Crystal & Space group & Theory & Remark & Result \\
\hline
Sr2TiO4(110) [I4/mmm] deposited on Sr2TiO4(001) [I4/mmm] & - & ML-r2SCAN+rVV10 with HSE06 band edges & - & valence band offset (film relative to the substrate) -0.5 eV \\
amorphous Sb40Ge17Si14Se29 & - & ML-r²SCAN & a learned potential made the glass & low-frequency dielectric constant 22 \\
Al2SnSi2O8 & C2/c & ML-r²SCAN & - & E_form -2.8 eV/atom \\
crystalline Hf3TaN4 on amorphous ZrO2 & - & ML-r²SCAN & a learned potential made the glass & unrelaxed work of separation 1.6 J/m2 \\
Ba3NF3 & P21/m & ML-HSE & - & optical permittivity ε_opt 3.4 \\
MoSe2(0001) [P63/mmc] covered by Rb2Te(111) [Fm-3m] & - & ML-r2SCAN+rVV10 & this method failed a lab check & W_sep 0.2 J/m2 \\
Be(0001) [P63/mmc] covered by NiSi2(110) [Fm-3m] & - & ML-r2SCAN+rVV10 & this method failed a lab check & W_sep 2.4 J/m2 \\
ScFeTeO6 & P-31c & ML-r2SCAN+U and HSE06 & - & optical permittivity ε_opt 4.3 \\